Machine-learning estimates, not calculations

bixbyite In2O3 (Ia-3), complex of boron on the indium site and calcium substituting for indium by ML-HSE06 → binding energy of the pair in charge state 0 0.9 eV
crystalline InGaZnO4, with Ga and Zn ordered in rows, single Sn atom replacing In immediately neighbouring Ag occupying one Zn site by ML-predicted HSE06 (remark: shallow levels aren't counted) → +1/0 ionization level above the VBM 0.66 eV
4H-SiC, Al on C's site next to Cl on C's site by ML-HSE06 → binding energy, neutral complex from neutral partners 2.04 eV
α-quartz SiO2, 1NN complex of S on the O sublattice with one Si atom in an interstitial position by ML-predicted HSE06 → binding energy (positive if they attract) (Fermi level at the conduction band's bottom) 0.84 eV
α-Al2O3, Li on Al's site next to interstitial H by estimated HSE06 (remark: shallow levels aren't counted) → +2/+1 level, VBM-referenced 0.3 eV
Hf0.5Zr0.5O2 in hafnia's polar orthorhombic form, with Hf and Zr in alternate (001) planes, complex of As on the Zr site and the O vacancy by ML-predicted HSE06 → binding energy (positive if they attract) (between neutral defects) 2.16 eV
β-Ga2O3 (C2/m), In on Ga's site next to interstitial Li by estimated HSE06 → binding energy for E_F pinned at the host's own trapped hole's level 0.03 eV
β-Si3N4, I_N-Sc_Si complex by estimated HSE06 (remark: shallow levels aren't counted) → +1/-1 level relative to the VBM 4.09 eV
diamond, Ti_C-Cr_i pair by ML-predicted HSE06 → binding energy (positive if they attract) (Fermi level at the valence band's top) 1.1 eV
polar orthorhombic HfO2, Ru in interstitial configuration, q = +1 by surrogate r2SCAN → kinetic barrier to long-range diffusion 2.39 eV
tetragonal ZrO2, Mn_Zr bound to a nearest-neighbour Zr vacancy in charge state -1 by ML-HSE06 → diffusion barrier 3.34 eV
wurtzite GaN, one Cd atom in place of a host Ga atom in the first coordination shell of Hf on the Ga sublattice by estimated HSE06 → binding energy when E_F lies at the valence band's top 0.16 eV